Machine-learning estimates (not simulated directly)

With ML-r2SCAN+rVV10, we obtain for amorphous Hf58Zr33Al9 oxide (remark: a learned potential made the glass) a volumetric mass density of 7.73 g/cm³. Calculations on O vacancy in MgZrO3 in R-3c with ML-HSE06 hybrid DFT (remark: further charges may be stable) yield a charge-state transition level (0/+) referenced to the VBM of 4.38 eV. Calculations on a (211) slab of iron (Fe) in Im-3m with ML-r2SCAN+rVV10 yield a specific surface energy of 2.95 J m-2. Calculations on Sc7InS12 in C2 (temperature: 300) with ML-r2SCAN+D4 yield a lattice contribution to the thermal conductivity at 300 K (directional average, single isotope per element, r2SCAN + BTE) of 2.86 W/m·K. Calculations on the (101) surface of BaMoO3 in Imma with ML-RPBE yield an E_ads(N) from RPBE of -0.63 eV. Calculations on In3NiGe6Au2 in Cm with ML-r2SCAN meta-GGA yield a plasma energy ħω_p of 4.25 eV. With ML-r2SCAN meta-GGA, we obtain for the (12-32) surface of Dy4Al7Fe2Cu2Rh3 in R-3m a WF of 3.76 eV. With ML-r2SCAN meta-GGA, we obtain for FrCs7TeSe3(001) in C2/m a specific surface energy of 0.15 J m-2. With ML-r2SCAN+rVV10, we obtain for amorphous Fe42Ti38Y20 oxide (remark: a learned potential made the glass) a modulus of elasticity in tension of 112 GPa. Calculations on Mo8N5 in R-3m with ML-r2SCAN meta-GGA yield a bulk modulus B0 of 328 GPa. Calculations on In(101) on a Ti2N(110) substrate with ML-r2SCAN+rVV10 (remark: this method failed a lab check) yield an interfacial cleavage energy of 2.59 J m-2. Calculations on the SrHfO3/BaSnO3 heterojunction, (001) orientation, at the in-plane lattice constant of PbSnO3 with an ML model of a dielectric-dependent hybrid + SOC (remark: this method failed a lab check) yield a valence band step from BaSnO3 to SrHfO3 of 0.09 eV. With ML-r2SCAN with HSE06's shift, we obtain for Se0.44As0.2Ga0.18Si0.18 glass (remark: a learned potential made the glass; this method failed a lab check) a predicted Tauc optical gap of 1.64 eV. With ML-r2SCAN meta-GGA, we obtain for the (20-21) surface of Ba4Ca4InAgIr2 in P-6m2 a WF of 2.44 eV. Calculations on YAl3C3 in R-3m with ML-r2SCAN, quasi-harmonic to first order yield a mean linear thermal expansion coefficient at 300 K from r2SCAN of 6.4 ppm/K. Calculations on amorphous SiO2/HfO2 with an oxide layer of 75% Zr and 25% Yb with ML-r2SCAN meta-GGA (remark: a learned potential made the glass; this method failed a lab check; the HfO2 is largely crystalline) yield a Vt shift of -0.101 V.